Approximate values from a learned model for real and hypothetical materials (not simulated directly).

With ML-r²SCAN, we obtain for Ir₃CrAs₄ [#6] a cohesive energy (E_coh) of 4.79 eV/atom.
With ML-r²SCAN, we obtain for Co₃Si₅ [#164] a cohesive energy (E_coh) of 5.10 eV/atom.
With ML-r²SCAN, we obtain for La3Cu7Sn2 [R-3m] a cohesive energy (E_coh) of 4.04 eV/atom.
Calculations on Ge₂OClF [#67] with ML-r²SCAN yield a cohesive energy (E_coh) of 3.86 eV/atom.
With ML-r²SCAN, we obtain for AgMnCu6 [Pmm2] a cohesive energy (E_coh) of 3.62 eV/atom.
Calculations on Y₈Ge₈BrCl₇ [#147] with ML-r²SCAN yield a cohesive energy (E_coh) of 4.74 eV/atom.
Calculations on Bi₈Ag₄Zn₉Sr₉Sb₉ [#139] with ML-r2SCAN+rVV10 yield a cohesive energy (E_coh) of 2.92 eV/atom.
Calculations on MgScInS4 [P2/c] with ML-r2SCAN+rVV10 yield a cohesive energy (E_coh) of 4.55 eV/atom.
Calculations on Sn₂Cu₆Al₅Y₃Se₁₄ [#82] with ML-r2SCAN+rVV10 yield a cohesive energy (E_coh) of 4.32 eV/atom.
Calculations on Ag₅Sr₄Si₃ [#8] with ML-r²SCAN yield a cohesive energy (E_coh) of 3.31 eV/atom.
With ML-r²SCAN, we obtain for InCu₆La₁₂ [#204] a cohesive energy (E_coh) of 3.99 eV/atom.
With ML-r2SCAN+rVV10, we obtain for CrTi3Pd8 [I4/m] a cohesive energy (E_coh) of 5.01 eV/atom.
With ML-r²SCAN, we obtain for SiBr₂Cl₂ [#14] a cohesive energy (E_coh) of 3.18 eV/atom.
With ML-r2SCAN+rVV10, we obtain for WV₄Sc₄O₁₈ [#2] a cohesive energy (E_coh) of 6.63 eV/atom.
With ML-r2SCAN+rVV10, we obtain for ScLiRb₂Sb₂ [#72] a cohesive energy (E_coh) of 3.01 eV/atom.
With ML-r2SCAN+rVV10, we obtain for MoPoBr2 [P21/m] a cohesive energy (E_coh) of 3.27 eV/atom.